Machine-learning estimates, not calculations

ML-r2SCAN+rVV10 gives monoclinic CuAl(001)/cubic K₂PdCl₆(111) (remark: this method failed a lab check: work of separation) a work of separation of 1.3 J/m². ML-r2SCAN+rVV10 predicts that the Ir(111)–TiSi(110) (FeB structure) interface (remark: this method has passed no lab check, and failed one on pairs that react) has a work of separation of 4.27 J/m². ML-r2SCAN+rVV10 predicts that P2/c ScTaO4(11-1) on I4/mcm BaTe2(112) has a work of separation of 0.96 J/m². ML-r2SCAN+rVV10 gives cubic Y₂C₃(100)/tetragonal AlInP₂(001) [zincblende (100)] (remark: this method failed a lab check: work of separation) a work of separation of 2.18 J/m².